Estimates for ideal, clean interfaces

{"compound": "TiB2(10-12) on top of Li3TaO4(001)", "method": "surrogate r²SCAN+rVV10", "remark": "this method failed a lab check: work of separation", "work of separation [J/m^2]": 2.12}
{"compound": "SrRuO3(010) on top of Pt2Si(100)", "method": "surrogate r²SCAN+rVV10", "work of separation [J/m^2]": 2.04}
{"compound": "Pd3Sn(100) on top of SrSn(111)", "method": "surrogate r²SCAN+rVV10", "work of separation [J/m^2]": 2.5}
{"compound": "P42/nmc HfO2(101) on Pnma BaCO3(001)", "method": "surrogate r²SCAN+rVV10", "work of separation [J/m^2]": 0.44}